Machine-learning estimates, not calculations

We ran ML-r2SCAN+rVV10 on a Zr(10-10)/Cr3C(011) stack and found that its work of separation (WoS) is 4.46 J/m2.

When a TiSi2(111) (Fddd)/BaO(100) stack is calculated with ML-r2SCAN+rVV10 (remark: this method failed a lab check: work of separation), the work of separation (WoS) is 1.1 J/m2.

When a HfTe3(001)/ZnIn2Se4(100) stack is calculated with ML-r2SCAN+rVV10 (remark: this method failed a lab check: work of separation), the work of separation (WoS) is 0.22 J/m2.

When a rhombohedral MoS2(0001)/ZrS2(0001) stack is calculated with ML-r2SCAN+rVV10, the work of separation (WoS) is 0.28 J/m2.

We ran ML-r2SCAN+rVV10 on a FeRh(100)/SmSI(0001) stack (remark: this method failed a lab check: work of separation) and found that its work of separation (WoS) is 0.69 J/m2.

We ran ML-r2SCAN+rVV10 on a Mo(110) coating on AlN(11−20) (remark: this method failed its lab check) and found that its interfacial cleavage energy is 2.53 J/m2.

We ran ML-r2SCAN+rVV10 on a WS2(0001)/AgAlTe2(103) stack and found that its work of separation (WoS) is 0.22 J/m2.

We ran ML-r2SCAN+rVV10 on I4/mmm MoSi2(001) on P6/mmm ZrB2(10-11) and found that its work of separation (WoS) is 3.36 J/m2.

When a hexagonal Co(0001)/Ni(110) stack is calculated with ML-r2SCAN+rVV10, the work of separation (WoS) is 3.87 J/m2.

We ran ML-r2SCAN+rVV10 on a SrHfO3(010)/Cu3TaSe4(100) stack and found that its work of separation (WoS) is 1.07 J/m2.

When a TaSb2(10-1)/Sc2C(0001) stack is calculated with ML-r2SCAN+rVV10, the work of separation (WoS) is 2.34 J/m2.

We ran ML-r2SCAN+rVV10 on a ZrRu(110)/YBO3(100) stack (remark: this method failed a lab check: work of separation) and found that its work of separation (WoS) is 1.78 J/m2.

When P63mc MoN(11-20) on Fd-3m Fe3O4(111) is calculated with ML-r2SCAN+rVV10, the work of separation (WoS) is 3.68 J/m2.

We ran ML-r2SCAN+rVV10 on Pm-3m FeRh(100) on P63/mmc Ti3SiC2(0001) and found that its work of separation (WoS) is 4.35 J/m2.

We ran ML-r2SCAN+rVV10 on a Fe2B(101)/CaF2(111) stack (remark: this method failed a lab check: work of separation) and found that its work of separation (WoS) is 0.73 J/m2.

We ran ML-r2SCAN+rVV10 on a Zr2Ni(101)/Y2C(0001) stack and found that its work of separation (WoS) is 2.31 J/m2.

When an AlSb(110)/HfS3(001) stack is calculated with ML-r2SCAN+rVV10, the work of separation (WoS) is 0.42 J/m2.

When Fm-3m Co2FeAl(111) on Fm-3m Mg2Si(111) is calculated with ML-r2SCAN+rVV10 (remark: this method failed a lab check: work of separation), the work of separation (WoS) is 2.69 J/m2.

When a ZrMo2(111)/SrAl4O7(100) stack is calculated with ML-r2SCAN+rVV10 (remark: this method failed a lab check: work of separation), the work of separation (WoS) is 1.88 J/m2.

We ran ML-r2SCAN+rVV10 on Fm-3m TbN(100) on R-3m BaGeF6(01-12) and found that its work of separation (WoS) is 0.87 J/m2.

We ran ML-r2SCAN+rVV10 on a Ru2B3(10-12)/Ti2N(110) stack and found that its work of separation (WoS) is 5.27 J/m2.

We ran ML-r2SCAN+rVV10 on a PdSb2(110)/TaB2(10-12) stack and found that its work of separation (WoS) is 2.72 J/m2.

We ran ML-r2SCAN+rVV10 on a NbAs(001)/Nb5Si3(100) stack and found that its work of separation (WoS) is 4.21 J/m2.

When a TaTe4(110)/Ba3SnO(110) stack is calculated with ML-r2SCAN+rVV10, the work of separation (WoS) is 1.23 J/m2.

When a Pb(001) coating on MoO3(100) is calculated with ML-r2SCAN+rVV10 (remark: this method failed a lab check: a work of adhesion's change between two substrates), the interfacial cleavage energy is 0.61 J/m2.

We ran ML-r2SCAN+rVV10 on a tetragonal ZrO2(100)/Te(10-10) stack and found that its work of separation (WoS) is 0.33 J/m2.

We ran ML-r2SCAN+rVV10 on Fd-3m YRh2(111) on P4/mmm MnIr(110) and found that its work of separation (WoS) is 3.6 J/m2.

When a Pm(0001)/PbBrF(001) stack is calculated with ML-r2SCAN+rVV10 (remark: this method failed a lab check: work of separation), the work of separation (WoS) is 1.45 J/m2.

When a Bi(0001) coating on GaN(11−20) is calculated with ML-r2SCAN+rVV10 (remark: this method failed its lab check), the interfacial cleavage energy is 0.57 J/m2.

We ran ML-r2SCAN+rVV10 on a MgTe(10-10)/Sr2Sn(001) stack and found that its work of separation (WoS) is 0.81 J/m2.

When a CuPd(110) coating on brookite-structured TiO2(001) is calculated with ML-r2SCAN+rVV10 (remark: this method failed a lab check: a work of adhesion's change between two substrates), the interfacial cleavage energy is 1.2 J/m2.

When I4/mmm MoSi2(001) on R-3m Ba2PCl(10-14) is calculated with ML-r2SCAN+rVV10 (remark: this method failed a lab check: work of separation), the work of separation (WoS) is 1.23 J/m2.